These calculated values have been blurred a little, so none is exact.

Going by approximate r²SCAN+rVV10 with HSE06 band edges, the Ev(film) - Ev(substrate) for I41/a NbO2(100) on P63/mmc Al5C3N(0001) should be -1.15 eV.
The approximate r²SCAN+rVV10 with HSE06 band edges result for the Ev(film) - Ev(substrate) of an InPS4 (100)/La2Si2O7 (001) junction is 1.35 eV.
Entry for a hexagonal GaN (11-20)/tetragonal HfO2 (100) junction: approximate r²SCAN+rVV10 with HSE06 band edges Ev(film) - Ev(substrate) = 2.62 eV.
If approximate r²SCAN+rVV10 with HSE06 band edges is used for an InF3 (10-14)/Y2O3 (110) junction, the resulting Ev(film) - Ev(substrate) is about -2.52 eV.
For P21/m ZrSe3(001) on P-3m1 MgBr2(0001), the Ev(film) - Ev(substrate) expected from approximate r²SCAN+rVV10 with HSE06 band edges is about 2.52 eV.
The predicted Ev(film) - Ev(substrate) for a tetragonal BaTiO3 (110)/BAs (110) junction, using approximate r²SCAN+rVV10 with HSE06 band edges, is -3.65 eV.
The entry for a MoO3 (100)/SrMg2N2 (0001) junction records the approximate r²SCAN+rVV10 with HSE06 band edges Ev(film) - Ev(substrate) as -1.96 eV.
